Estimates, from a fitted model

For each compound: ML-estimated formation enthalpy [eV/atom]; ML-estimated atomic volume Ω [Å³]
thallium potassium sulfide TlK9S5: -1.21 32.6
Ti3FeBrO7: -2.75 13.57
Hg4Pd intermetallic: -0.15 22.8
lanthanum indium cobalt oxide La0.94In0.06CoO2.992 (space group R-3c): -2.54 11.16
NaK2NdCl6: -2.41 29.2
Ba6Sn23: -0.47 30.2
Mn6N2.16Ni3.24: -0.28 11.46
Sr2GeO4: -2.86 15.02